Estimated by a model fitted to DFT

Na(110)/zircon-type ZrSiO4(100) | estimated r2SCAN+rVV10 (remark: this method failed a lab check: a work of adhesion's change between two substrates) | W_sep: 0.72 J/m^2
Ga(010)/Ta-terminated ε-Fe2N-type Ta2N(10−11) | estimated r2SCAN+rVV10 (remark: this method has passed no lab check, and failed one on pairs that react) | W_sep: 3.83 J/m^2
ilmenite-type CaSnO3(01-12) grown on SiC(111)A (F-43m) | estimated r2SCAN+rVV10 | W_sep: 2.93 J/m^2
cubic SrF2(110) grown on α-Ge3N4(10-10) | estimated r2SCAN+rVV10 | W_sep: 1.21 J/m^2
monoclinic Ni3Sn4(001) grown on tetragonal SrAu2O4(100) | estimated r2SCAN+rVV10 (remark: this method failed a lab check: work of separation) | W_sep: 2.46 J/m^2
AgMg(110)/Ta-terminated CuAl2-type Ta2B(001) | estimated r2SCAN+rVV10 (remark: this method has passed no lab check, and failed one on pairs that react) | W_sep: 2.81 J/m^2
orthorhombic ZrSi(010) grown on tetragonal TaO2(100) | estimated r2SCAN+rVV10 | W_sep: 1.45 J/m^2
rhombohedral CrCl3(0001) grown on trigonal CaI2(0001) | estimated r2SCAN+rVV10 | W_sep: 0.18 J/m^2
tetragonal TlInSe2(110) grown on fluorite-type HgF2(110) | estimated r2SCAN+rVV10 | W_sep: 1.38 J/m^2
Ca(111)/Co2Si-type Ni2Si(210) | estimated r2SCAN+rVV10 (remark: this method has passed no lab check, and failed one on pairs that react) | W_sep: 2.41 J/m^2
cubic CaF2(110) grown on orthorhombic antiperovskite Ca3AsN(100) | estimated r2SCAN+rVV10 | W_sep: 1.25 J/m^2
In(101) on HfO2(210) (polar orthorhombic hafnia structure) | estimated r2SCAN+rVV10 (remark: this method failed a lab check: a work of adhesion's change between two substrates) | W_sep: 0.78 J/m^2